Within ML-r2SCAN, MnNb₃Pd₄ (P4/mmm) is found to have a N(E_F) with SOC of 0.627 per eV per atom.